Surrogate-model predictions for materials that may not exist (not first-principles results)

Mn2SeCl2 (No. 164) | ML-r2SCAN+rVV10 | max. atomic moment: 4 μ_B